Surrogate-model predictions

Q: What does ML-estimated HSE06 give for the Al_Hf substitutional defect as a nearest neighbour of Ag on the Hf sublattice in polar orthorhombic HfO2 (remark: shallow levels aren't counted)?
A: The ε(-1/-2) − E_V is 1.39 eV.